# Output of a DFT surrogate for real and hypothetical materials

Crystal; Space group; Method; Largest squared thickness coupling factor [%]
NH4LiMgF4; P1; ML-r²SCAN; 5.52
La2Te4Zn; #122; ML-r2SCAN+rVV10 and r2SCAN; 0.74